Calculated results with some random noise added

ordered Hf$_{0.5}$Zr$_{0.5}$O$_{2}$ in Pc, tantalum incorporated on the hafnium sublattice adjacent to a zirconium monovacancy (Ta$_\text{Hf}$–V$_\text{Zr}$), alloy with ordered site occupancy | approximate HSE (remark: Ta_Hf–v_Zr can rearrange into a lower defect; v_Zr can rearrange into a lower defect) | E$_{b}$ for E$_{F}$ at midgap (positive means attraction) 0.82 eV
InGaZnO4 in P2/m, Si on Ga's site next to Sn on In's site, an ordered alloy | approximate HSE | E$_{b}$ for E$_{F}$ at midgap (positive means attraction) -0.27 eV
β-silicon nitride in P6$_{3}$/m, hydrogen in an interstitial position adjacent to hydrogen in an interstitial position (H$_\text{i}$–H$_\text{i}$) | approximate HSE | E$_{b}$ for (H$_\text{i}$–H$_\text{i}$)′′ from H$_\text{i}$′ + H$_\text{i}$′ (positive means attraction) -0.63 eV
4H-silicon carbide, boron incorporated on the carbon sublattice adjacent to a silicon monovacancy (B$_\text{C}$–V$_\text{Si}$) | approximate HSE (remark: B_C–v_Si(-1) can rearrange into a lower defect; B_C–v_Si(-2) can rearrange into a lower defect; B_C–v_Si can rearrange into a lower defect) | transition level ε(-1/-2) measured from the VBM 1.94 eV